According to ML-r²SCAN, orthorhombic HfMgZnZr in Pmmm, #47 has a rigidity modulus of 49.0 GPa.

According to ML-HSE, trigonal BaO8Ta2Zr in P-3m1, #164 has a predicted bandgap energy of 5.83 eV.